Estimates for ideal, clean interfaces

formula & method & remark & W$_{sep}$ [J/m2] \\
\hline
hexagonal Hf$_{2}$S(10-12) on cubic RuSi(100) & ML-estimated r2SCAN+rVV10 & this method failed a lab check: work of separation & 4.12 \\
face-centered cubic Ag(110) on cubic BaNbO$_{3}$(110) & ML-estimated r2SCAN+rVV10 & - & 1.2 \\
P4/mbm Mo3B2(100) on F-43m CdTe(110) & ML-estimated r2SCAN+rVV10 & this method failed a lab check: work of separation & 1.68 \\
cubic LiCl(100) on rhombohedral NaErS$_{2}$(10-14) & ML-estimated r2SCAN+rVV10 & - & 0.41 \\